# Learned estimates of DFT results for known or invented materials (not calculations)

[ML-r2SCAN+rVV10 with HSE06 band edges] monolayer SnO on Pd(111) (remark: this method failed a lab check): electron barrier = 1.89 eV
[ML-r²SCAN] a-Si0.45Y0.3Ta0.25O1.29N0.45 (remark: a learned potential made the glass): formation energy = -2.65 eV/atom
[ML-r2SCAN and r2SCAN+rVV10] AsO2F (space group P212121): electronic permittivity = 3.11
[ML-HSE06 with spin–orbit coupling] GaP–Al0.125Ga0.875As0.875P0.125 heterointerface, pseudomorphic on AlAs(001) (remark: this method failed a lab check): hole barrier from the first layer into the second = -0.16 eV
[ML-r²SCAN] Ba4 Cu3 Sr2 Te9 (space group P-1): bulk modulus = 32.8 GPa
[ML-r²SCAN] As1 Au2 Er5 (space group I4/mcm), (0 0 1) slab: work function = 3.65 eV
[ML-r2SCAN+rVV10] amorphous Ge33As20Se47 (remark: a learned potential made the glass): formation energy = -0.10 eV/atom
[ML-r²SCAN] a-Si0.91Ge0.09O0.98N0.68 (remark: a learned potential made the glass): static dielectric constant = 5.94
[ML-r2SCAN+rVV10] Cd2 Mg1 S3 (space group Imm2), (1 0 0) slab, from the bulk band edges: ionization energy = 6.52 eV
[ML-r2SCAN with HSE06 band edges] Ti3Ga contact to 4H-SiC(0001) (remark: this method failed a lab check): electron barrier = 0.96 eV
[ML-r2SCAN+rVV10] Au1 O1 Sb1 Se1 (space group P21): mean electron mass = 0.79 m_e
[ML-r2SCAN+rVV10] monolayer SnSe/W(100): unrelaxed work of separation = 4.53 J/m²